HgMg2Se3 (No. 36), temperature: 300 by ML-r2SCAN+rVV10 => isotope-pure κ_ph at T = 300 K, averaged over directions (BTE, r2SCAN) 1.36 W/m·K
Rb8Zn9Cd3S16 (Pmmm), temperature: 300 by ML-DFT (r2SCAN) => isotope-pure κ_ph at T = 300 K, averaged over directions (BTE, r2SCAN) 0.74 W/m·K
In2CaS3O (No. 74), at a temperature of 300 K by ML-r2SCAN+rVV10 => κ_lat without phonon-isotope scattering 3.17 W/m·K
Cu2GaCrO4 (P-3m1), at 300 K by ML-r2SCAN+U => κ_lat without phonon-isotope scattering 42 W/m·K
NiNaK2F6 (No. 139), at a temperature of 300 K by ML-r2SCAN+U => κ_lat without phonon-isotope scattering 1.61 W/m·K
WSc12BaO22 (No. 63), at a temperature of 300 K by ML-DFT (r2SCAN) => κ_lat without phonon-isotope scattering 4.2 W/m·K
ZrMgSe3 (No. 11), temperature: 300 by ML-r2SCAN+rVV10 => isotope-pure κ_ph at T = 300 K, averaged over directions (BTE, r2SCAN) 2.49 W/m·K
CeCu2Sr2Se5 (No. 12), at a temperature of 300 K by ML-r2SCAN+rVV10 => κ_lat without phonon-isotope scattering 1.84 W/m·K
Li2Cs2GeTeO7 (No. 40), at a temperature of 300 K by ML-DFT (r2SCAN) => κ_lat without phonon-isotope scattering 1.40 W/m·K
CaLa2Cu2Te5 (Cmcm), at 300 K by ML-r2SCAN+rVV10 => κ_lat without phonon-isotope scattering 0.98 W/m·K
AcAsP4 (No. 11), at a temperature of 300 K by ML-DFT (r2SCAN) => κ_lat without phonon-isotope scattering 4.2 W/m·K
Li5Zn2AgHg2Se7 (C2/m) by ML-r2SCAN+rVV10 => isotope-pure κ_ph at T = 300 K, averaged over directions (BTE, r2SCAN) 0.63 W/m·K